Estimates, from a fitted model

# ML-estimated highest zone-center phonon frequency [wavenumbers]
MgAs₂ (magnesium arsenide) | 313
Sr2CaOsO6 | 768
LiSnNO | 700
CsAuCl₄ (cesium gold chloride) | 375
HfS₅ (hafnium sulfide) | 516
Ca₃Cu₂Se₅ (calcium copper selenide) | 230
CdHgISe | 216
MgVSbO5 (P21/c) | 923